# Machine-learning estimates for known or invented materials (not calculations)

* Ba3Ta6FeAs7 (I4/mmm): ML-r²SCAN ħω_p,min 0.8 eV
* ErRh₃Si (I4mm): ML-r²SCAN ħω_p,min 3.0 eV
* ordered ScGa₀.₅Al₀.₅ (P4/mmm): ML-r²SCAN ħω_p,min 3.6 eV
* La₆SbB₂Se₃ (P4₂/mnm): ML-r²SCAN ħω_p,min 1.7 eV
* Rh₇In₃ (C2/m): ML-r²SCAN ħω_p,min 2.7 eV
* HfZr6V3P2IrC6 (P3m1): ML-r²SCAN ħω_p,min 1.7 eV
* Ca₂VFe₈SiO₈ (P4/m): ML-r²SCAN ħω_p,min 0.6 eV
* Cu2V7S12 (P-1): ML-r²SCAN ħω_p,min 0.5 eV
* Zr₂Sc₇Ga₂Ni₂ (I4/mmm): ML-r²SCAN ħω_p,min 1.5 eV
* MgGaTe₃ (P4/mmm): ML-r2SCAN+rVV10 ħω_p,min 1.5 eV
* La₂Si₂Ga (P3̄m1): ML-r²SCAN ħω_p,min 3.0 eV
* La2Pd2Sb (P4/mbm): ML-r²SCAN ħω_p,min 3.0 eV
* Y2Co2Pt5F5 (P4/mmm): ML-r²SCAN ħω_p,min 0.3 eV
* FePd₅Zn₄ (P4/mmm): ML-r²SCAN ħω_p,min 5.1 eV
* Sr₄BiBr₃ (P2/c): ML-r2SCAN+rVV10 ħω_p,min 2.4 eV
* MnV (Cmme): ML-r²SCAN ħω_p,min 3.8 eV
* Y₈AsTe₄Se₃ (R3̄m): ML-r2SCAN+rVV10 ħω_p,min 2.0 eV
* Sc9MgAg2 (P4/mmm): ML-r²SCAN ħω_p,min 1.7 eV
* ScCo₂GeP (I4mm): ML-r²SCAN ħω_p,min 3.7 eV
* ScGa₂Al₃ (P4̄m2): ML-r²SCAN ħω_p,min 4.7 eV
* Pd₃Zr₃CrBi₂ (P6̄2m): ML-r²SCAN ħω_p,min 1.5 eV
* Sc₁₀GaIn₆ (P3̄1m): ML-r²SCAN ħω_p,min 1.4 eV
* Sc₄Sb₂O (I4/mmm): ML-r²SCAN ħω_p,min 2.1 eV
* Ca8In8Cu2Ni7Au7 (C2): ML-r²SCAN ħω_p,min 2.7 eV